Estimates from a network trained on simulations for materials that may not exist (not first-principles results):

We ran ML-DFT-r2SCAN on La4Mg32Ag5B6Ir6 [I4/mmm] and found that its estimated band gap E_g is 0.00 eV.
When Na2Mg3Cl8(20-25) surface [R-3m] is calculated with ML-r2SCAN+U, the specific surface energy is 0.26 J/m2.
When amorphous 50Ta2O5–34Bi2O3–16Ga2O3 (mol%) is calculated with ML-r2SCAN+rVV10 (remark: a learned potential made the glass), the gravimetric density is 7.77 g/cm^3.
We ran ML-DFT-r2SCAN on La2Ru2Al(0 1 1) surface [Immm] and found that its specific surface energy is 1.06 J/m2.
We ran an ML model of a dielectric-dependent hybrid+SOC on the β-AlGaO3–β-Al0.25In0.25Ga1.5O3 heterointerface, coherently strained to (010)-oriented β-Al1.25Ga0.75O3 (remark: this method failed a lab check) and found that its hole barrier from the first layer into the second layer is -0.08 eV.
We ran ML-r2SCAN+rVV10 on BaMgZn2Sn4P8 [Pmm2] and found that its G-modulus is 32.3 GPa.
When the (102) surface of La6Ir4Pd [I-42m] is calculated with ML-DFT-r2SCAN, the specific surface energy is 0.90 J/m2.
We ran ML-DFT-r2SCAN on Nd2RhSi3 [P6/mmm] and found that its enthalpy of formation is -0.98 eV atom⁻¹.
When amorphous Ti44La36Al11Si9 oxide is calculated with ML-DFT-r2SCAN (remark: a learned potential made the glass), the static dielectric constant is 20.8.
We ran ML-DFT-HSE06 on K2PdTe [Cmcm] and found that its enthalpy of formation is -0.77 eV atom⁻¹.
When Ca0.5Pb0.5Zr0.25Ti0.75O3/SrHfO3 on KTa0.75Nb0.25O3(001) is calculated with an ML model of a dielectric-dependent hybrid+SOC (remark: this method failed a lab check), the hole barrier from the first layer into the second layer is 1.68 eV.
We ran ML-r2SCAN with HSE06 band edges on the Ag3In/c-BN (001) interface (remark: this method failed a lab check) and found that its φ_Bn is 3.17 eV.